Estimates for ideal, clean interfaces

[ML-estimated r2SCAN+rVV10] trigonal Ti₃O(10-10) on top of L12 VIr₃(110): work of interfacial separation = 5.23 J/m2
[ML-estimated r2SCAN+rVV10] tetragonal LaOF(001) on top of hexagonal CdS(10-10): work of interfacial separation = 0.71 J/m2
[ML-estimated r2SCAN+rVV10] hexagonal NbAu₂(10-10) on top of tetragonal Zr₂Ni(110): work of interfacial separation = 4.59 J/m2
[ML-estimated r2SCAN+rVV10] D03 Fe₃Al(111) on top of trigonal CdAs₂O₆(10-10) (remark: this method failed a lab check: work of separation): work of interfacial separation = 3.59 J/m2